## amorphous Cu58W42 oxide
ML-r2SCAN+rVV10 results
remark: a learned potential made the glass
formation energy per atom: -1.84 eV atom⁻¹